ScBGe (P-62m); ML-r2SCAN meta-GGA; E_form: -0.6 eV atom⁻¹
AgSnF5 (C2/c); ML-r2SCAN meta-GGA; E_form: -2.3 eV atom⁻¹
KPbInCl6 (P-31c); ML-HSE06 hybrid DFT; E_form: -1.5 eV atom⁻¹
Cs3(PoO3)I (P3); ML-r2SCAN meta-GGA; E_form: -1.5 eV atom⁻¹
Hf3Te (P6_3/mcm); ML-r2SCAN+rVV10; E_form: -0.2 eV atom⁻¹
CsTcHgBiAs4 (P2); ML-r2SCAN meta-GGA; E_form: -0.2 eV atom⁻¹
Ge2VO6 (Cmmm); ML-HSE06 hybrid DFT; E_form: -2.0 eV atom⁻¹
BaAu9Zn3 (C2/m); ML-r2SCAN meta-GGA; E_form: -0.3 eV atom⁻¹
Ba2CdNpO6 (P2_1/c); ML-r2SCAN meta-GGA; E_form: -2.9 eV atom⁻¹
SrCo2Al3 (P6/mmm); ML-r2SCAN meta-GGA; E_form: -0.2 eV atom⁻¹
TbZn4Au3 (P4/mmm); ML-r2SCAN meta-GGA; E_form: -0.4 eV atom⁻¹
Y3Bi2N2 (C2/m); ML-r2SCAN meta-GGA; E_form: -1.3 eV atom⁻¹